ML-r²SCAN shifted to the HSE06 gap gives TlBrF4 (space group C2/c) a birefringence at 589 nm of 0.28.

ML-r²SCAN shifted to the HSE06 gap gives K2PtSe3O12 (space group R-3m, No. 166) a birefringence at 589 nm of 0.070.

ML-r²SCAN+rVV10 shifted to the HSE06 gap gives Rb2Hg3S4 (space group Ibam, No. 72) a birefringence at 589 nm of 0.181.

ML-r²SCAN+rVV10 shifted to the HSE06 gap predicts that Al3AsS3 (space group Pc) has a birefringence at 589 nm of 0.032.

ML-r²SCAN shifted to the HSE06 gap gives AcRhH4 (space group C2/c, No. 15) a birefringence at 589 nm of 0.78.

ML-r²SCAN shifted to the HSE06 gap predicts that K2CaSbO6 (space group P-1) has a birefringence at 589 nm of 0.136.

ML-r²SCAN+rVV10 shifted to the HSE06 gap gives CsTlGeOTe2 (space group C2/m, No. 12) a birefringence at 589 nm of 0.80.

ML-r²SCAN shifted to the HSE06 gap + SOC predicts that Rb3YSc2HgSe9 (space group Pmm2, No. 25) has a birefringence at 589 nm of 0.77.

ML-r²SCAN shifted to the HSE06 gap predicts that AgSc2O2(AsO4) (space group C2/c) has a birefringence at 589 nm of 0.066.

ML-r²SCAN shifted to the HSE06 gap gives Ba4Ta2O9 (space group P-3c1, No. 165) a birefringence at 589 nm of 0.054.

ML-r²SCAN+U shifted to the HSE06 gap predicts that Ni4Mn3TiO12 (space group P-1, No. 2) has a birefringence at 589 nm of 0.121.

ML-r²SCAN shifted to the HSE06 gap gives Zn3FeAc8Se16 (space group R3m, No. 160) a birefringence at 589 nm of 0.034.